Pb(111)/LaGaO3(010) (orthorhombic perovskite structure) interface by ML-r2SCAN+rVV10 with HSE06 band edges -> Schottky barrier height for electrons 2.51 eV
amorphous SiO2/HfO2 gate stack with 50% Ga–50% Y oxide dipole layer by ML-r²SCAN (remark: a learned potential made the glass; this method failed a lab check; the HfO2 is largely crystalline) -> ΔV_T -0.173 V
cubic LaTe(100) on rhombohedral CuGaO2(11-20) by ML-r2SCAN+rVV10 with HSE06 band edges (remark: this method failed a lab check) -> Schottky barrier height for electrons 0.40 eV
K6MoP4 in P63mc by ML-r2SCAN+rVV10 -> m_h* 3.14 mₑ
PbSnO3/Ba0.5Pb0.5ZrO3, (001) orientation, at the in-plane lattice constant of Ba0.5Sr0.5ZrO3 by an ML model of a dielectric-dependent hybrid+SOC (remark: this method failed a lab check) -> valence band step from Ba0.5Pb0.5ZrO3 to PbSnO3 -0.01 eV
cubic Mo3Si(111) on tetragonal ZrO2(001) by ML-r2SCAN+rVV10 with HSE06 band edges (remark: this method failed a lab check) -> Schottky barrier height for electrons 1.25 eV
Pr2Pd3P4 in P-4m2 by ML-r²SCAN -> unscreened plasma frequency 3.54 eV
Ca2MnSbO6 in P2_1/m by ML-HSE06 -> optical dielectric constant 4.25
Zr0.75Si0.18Hf0.07O2 glass by ML-r2SCAN+rVV10 (remark: a learned potential made the glass) -> per-atom formation energy -3.54 eV/atom
Ni2Fe2GaSn in P3m1, (01-13) facet by ML-r²SCAN -> surface energy per unit area 1.44 J m⁻²
Gd3Si5 on top of ZnSe(110) by ML-r²SCAN -> interfacial energy -0.61 J m⁻²
Ca2NF in P-1 by ML-r2SCAN+rVV10 -> effective mass of electrons 0.47 mₑ
NiSeO3 bilayer by ML-r2SCAN+rVV10 (remark: this method failed a lab check) -> work of adhesion (W_ad) 0.344 J m⁻²
β-(In0.125Ga0.875)2O3/β-AlIn0.5Ga0.5O3, (010) orientation, at the in-plane lattice constant of β-Al0.5Ga1.5O3 by an ML model of a dielectric-dependent hybrid+SOC (remark: this method failed a lab check) -> conduction band step from β-In0.25Ga1.75O3 to β-AlIn0.5Ga0.5O3 0.24 eV
La2Ir2Si2B in C2/m by ML-r²SCAN -> unscreened plasma frequency 2.94 eV
Cs7Cu7O12(O2)2 in Cmcm by ML-r2SCAN+U -> m_h* 24.0 mₑ
TlBi2SbTe6 in P-1 by ML-r2SCAN+rVV10 (remark: without LO-TO splitting) -> highest optical phonon frequency at Γ 152 cm-1
silicon boron oxynitride glass (B/(Si+B) = 0.43, N/(N+O) = 0.16) by ML-r2SCAN+rVV10 (remark: a learned potential made the glass) -> per-atom formation energy -2.44 eV/atom
In4BiSe3 in I4/mmm, (411) surface by ML-r2SCAN+rVV10 -> workfunction 4.28 eV
BaLiCaInC2S2 in R3m, 300 K by ML-r²SCAN -> lattice thermal conductivity κ_pure of isotopically pure material 2.39 W/m-K
Ba3AlS4Br in Pnma by ML-HSE06 -> optical dielectric constant 4.31
cubic VN(100) on zinc-blende AlSb(110) by ML-r2SCAN+rVV10 with HSE06 band edges (remark: this method failed a lab check) -> Schottky barrier height for electrons 1.07 eV
tetragonal AlInP2(112) [zincblende (110)] covered by β-PbF2(110) by ML-r2SCAN+rVV10 (remark: this method failed a lab check) -> ideal work of separation (W_sep) 1.33 J m⁻²
Sr3Mg4Tl4 in Immm by ML-r²SCAN -> electron-phonon resistivity at 300 K 42.9 μΩ cm